glassy Sb–Te–Se (18 at.% Sb, 28 at.% Te and 54 at.% Se) by ML-r2SCAN with HSE06's shift (remark: a learned potential made the glass; this method failed a lab check) -> predicted Tauc gap 0.85 eV
Sr3TaCo3P2O12F3 (R-3m) by ML-DFT-HSE06 -> predicted band gap 4.25 eV
glassy Hf-Lu-O-N (cation ratio Hf:Lu = 77:23, N/(N+O) = 0.5) by ML-DFT-r2SCAN (remark: a learned potential made the glass) -> static dielectric constant 23.2
gallium in ruthenium at 400 K by ML-DFT-r2SCAN -> free energy of segregation to grain boundaries -0.53 eV
K2GeSe5 (Pbam, orthorhombic) by ML-r2SCAN+rVV10 -> shear modulus 10.9 GPa
a-MgHfO3/4H-SiC heterojunction by ML-r2SCAN with hybrid band edges (remark: a learned potential made the glass; this method failed a lab check) -> electron barrier 0.69 eV
ScPO4 (110) (I41/amd) deposited on BaZrO3 (100) (Pm-3m) by ML-r2SCAN+rVV10 with HSE06 band edges -> valence offset (film less substrate) -1.46 eV
Ni(NO3)2·6H2O (P-1) by ML-r2SCAN+U -> predicted band gap 3.75 eV
amorphous In58Zn22S13Hf7 oxide by ML-r2SCAN+rVV10 (remark: a learned potential made the glass) -> density 6.33 g/cm³
glassy In–Ge–As–Te (5 at.% In, 17 at.% Ge, 11 at.% As and 67 at.% Te) by ML-r2SCAN+rVV10 (remark: a learned potential made the glass) -> density 5.45 g/cm³
Al0.5Ga0.5As/Al0.875Ga0.125As0.9375P0.0625 on GaAs(001) by ML-HSE06 + spin-orbit coupling (remark: this method failed a lab check) -> electron barrier from the first layer into the second -0.24 eV
HfZr7Se2S6O8 (P-1, triclinic) by ML-DFT-HSE06 -> predicted band gap 1.88 eV